Surrogate-model predictions

| formula | functional | remark | ideal work of separation (W_sep) [J/m^2] |
|---|---|---|---|
| body-centered cubic Mo (110)/hexagonal Hf₂S (0001) interface | estimated r2SCAN+rVV10 | - | 4.62 |
| P42/mnm IrO2(100) on R-3c InF3(01-12) | estimated r2SCAN+rVV10 | this method failed a lab check: work of separation | 1.56 |